Formula & Symmetry & Method & Result \\
\hline
rhombohedral BaGeF$_4$ & R$\bar{3}$m & ML-r²SCAN & electron effective mass along [001] 1.9 m_0 \\
hexagonal NH$_4$MnBr$_3$ & P6$_3$ & ML-r2SCAN+U+rVV10 shifted to the HSE06 gap & E$_{onset}$ (direct absorption, α = 1/μm) 5.0 eV \\
monoclinic lead bismuth ruthenium oxide (PbBiRuO$_5$) & C2/m & ML-r²SCAN & bulk modulus B 81 GPa \\
NaCaFeAmO6 & F-43m & ML-r2SCAN+U & splitting between the top valence band and the next same-spin band 0.04 eV \\